Neural-network predictions for materials that may not exist

MgB9N(0001) [R-3m] deposited on NiF2(100) [P42/mnm]
functional: ML-r2SCAN+rVV10 with HSE06 band edges
hole barrier from MgB9N into NiF2: 2.57 eV

Ca2Al2O5(010) [Ima2] deposited on TeO2(101) [P41212]
functional: ML-r2SCAN+rVV10 with HSE06 band edges
hole barrier from Ca2Al2O5 into TeO2: 0.29 eV

Ca3BN3(110) [P4/mmm] deposited on Si2N2O(110) [Cmc21]
functional: ML-r2SCAN+rVV10 with HSE06 band edges
hole barrier from Ca3BN3 into Si2N2O: 2.82 eV

NaI(100) [Fm-3m] deposited on TeO3(01-12) [R-3c]
functional: ML-r2SCAN+rVV10 with HSE06 band edges
hole barrier from NaI into TeO3: 2.35 eV

BaZrO3(110) [Pm-3m] deposited on K3AuO(110) [Pm-3m]
functional: ML-r2SCAN+rVV10 with HSE06 band edges
hole barrier from BaZrO3 into K3AuO: -2.50 eV

Ia-3 Mg3P2(110) on C2221 Y3TaO7(100)
functional: ML-r2SCAN+rVV10 with HSE06 band edges
hole barrier from Mg3P2 into Y3TaO7: 2.45 eV

ThOTe(001) [P4/nmm] deposited on ZrOS(100) [P213]
functional: ML-r2SCAN+rVV10 with HSE06 band edges
hole barrier from ThOTe into ZrOS: 0.61 eV

GeTe(11-20) [R3m] deposited on Cu2ZnSiTe4(001) [I-42m]
functional: ML-r2SCAN+rVV10 with HSE06 band edges
hole barrier from GeTe into Cu2ZnSiTe4: -0.07 eV

GaP(110) [F-43m] deposited on RbErO2(10-14) [R-3m]
functional: ML-r2SCAN+rVV10 with HSE06 band edges
remark: 4f levels left out
hole barrier from GaP into RbErO2: 1.52 eV

CsAuCl3(112) [I4/mmm] deposited on AlInAs2(100) [P-4m2] [zincblende (110)]
functional: ML-r2SCAN+rVV10 with HSE06 band edges
hole barrier from CsAuCl3 into AlInAs2: -0.72 eV

I-42d AgAlTe2(110) on R-3m Bi2Te2S(0001)
functional: ML-r2SCAN+rVV10 with HSE06 band edges
hole barrier from AgAlTe2 into Bi2Te2S: 0.02 eV

P4/nmm AgLaOS(001) on I-42d ZnSnSb2(101)
functional: ML-r2SCAN+rVV10 with HSE06 band edges
hole barrier from AgLaOS into ZnSnSb2: -0.78 eV

SrBiO3(011) [P21/c] deposited on CaTiSiO5(100) [P21/c]
functional: ML-r2SCAN+rVV10 with HSE06 band edges
hole barrier from SrBiO3 into CaTiSiO5: 2.41 eV

Pnma P2O5(100) on P2/c Lu2WO6(100)
functional: ML-r2SCAN+rVV10 with HSE06 band edges
hole barrier from P2O5 into Lu2WO6: -3.82 eV

Ba2PbO4(112) [I4/mmm] deposited on GaAs(111)A [F-43m], fit 2
functional: ML-r2SCAN+rVV10 with HSE06 band edges
hole barrier from Ba2PbO4 into GaAs: -2.13 eV

BaSe3(001) [P-421m] deposited on CaWO4(001) [I41/a]
functional: ML-r2SCAN+rVV10 with HSE06 band edges
hole barrier from BaSe3 into CaWO4: 2.33 eV

MnS(100) [Fm-3m] deposited on Ge(100) [Fd-3m], fit 2
functional: ML-r2SCAN+rVV10 with HSE06 band edges
hole barrier from MnS into Ge: -1.42 eV

Sr2GeSe4(100) [Ama2] deposited on MoTe2(0001) [P63/mmc]
functional: ML-r2SCAN+rVV10 with HSE06 band edges
hole barrier from Sr2GeSe4 into MoTe2: -0.21 eV

NaBiO3(0001) [R-3] deposited on Se(10-10) [P3121]
functional: ML-r2SCAN+rVV10 with HSE06 band edges
hole barrier from NaBiO3 into Se: -1.98 eV

InBr(010) [Cmcm] deposited on SrZnO2(101) [Pnma]
functional: ML-r2SCAN+rVV10 with HSE06 band edges
hole barrier from InBr into SrZnO2: 1.86 eV

WS2(0001) [P63/mmc] deposited on InS(0001) [R3m]
functional: ML-r2SCAN+rVV10 with HSE06 band edges
hole barrier from WS2 into InS: 0.70 eV

MgB9N(10-11) [R-3m] deposited on Ca4Sb2O(001) [I4/mmm]
functional: ML-r2SCAN+rVV10 with HSE06 band edges
hole barrier from MgB9N into Ca4Sb2O: -0.53 eV

Rb2Se(110) [Fm-3m] deposited on CdTe(111)A [F-43m], fit 2
functional: ML-r2SCAN+rVV10 with HSE06 band edges
hole barrier from Rb2Se into CdTe: -0.59 eV

Hf2N2S(0001) [P-3m1] deposited on La2O3(0001) [P-3m1]
functional: ML-r2SCAN+rVV10 with HSE06 band edges
hole barrier from Hf2N2S into La2O3: 1.92 eV

GaP(110) [F-43m] deposited on Y2MoO6(100) [C2/c]
functional: ML-r2SCAN+rVV10 with HSE06 band edges
hole barrier from GaP into Y2MoO6: 1.98 eV

AgAlTe2(110) [I-42d] deposited on Zn3P2(100) [P42/nmc], fit 2
functional: ML-r2SCAN+rVV10 with HSE06 band edges
hole barrier from AgAlTe2 into Zn3P2: -0.43 eV

ZnTe(110) [F-43m] deposited on LaOBr(001) [P4/nmm]
functional: ML-r2SCAN+rVV10 with HSE06 band edges
hole barrier from ZnTe into LaOBr: 2.33 eV

F-43m ZnTe(110) on Pnma Ca2SiO4(010)
functional: ML-r2SCAN+rVV10 with HSE06 band edges
hole barrier from ZnTe into Ca2SiO4: 2.53 eV

HfZrO4(001) [P21] [ferroelectric hafnia (100)] deposited on KAlF4(001) [P4/mbm]
functional: ML-r2SCAN+rVV10 with HSE06 band edges
hole barrier from HfZrO4 into KAlF4: -0.72 eV

P-4m2 InGaSb2(100) [zincblende (110)] on I-42d CuGaSe2(101)
functional: ML-r2SCAN+rVV10 with HSE06 band edges
hole barrier from InGaSb2 into CuGaSe2: 0.71 eV

P4mm BaTiO3(110) on I-42d CdSnAs2(100), fit 2
functional: ML-r2SCAN+rVV10 with HSE06 band edges
hole barrier from BaTiO3 into CdSnAs2: -2.92 eV

BP(111)B [F-43m] deposited on Ga2AsP(100) [P-4m2] [zincblende (110)]
functional: ML-r2SCAN+rVV10 with HSE06 band edges
hole barrier from BP into Ga2AsP: -0.06 eV